Rough figures, taken from calculations and perturbed at random

| crystal | case | method | remark | binding energy (positive if they attract) (v_Hf(0) + v_O(+2) → v_Hf–v_O(+2)) [eV] |
|---|---|---|---|---|
| baddeleyite-type HfO2 | oxygen–hafnium divacancy (V(O)–V(Hf)) | approximate HSE06 | the host may rearrange around v_Hf–v_O(+2); a lower state of v_Hf–v_O(+2) may be missing; the host may rearrange around v_Hf(0) | 0.6 |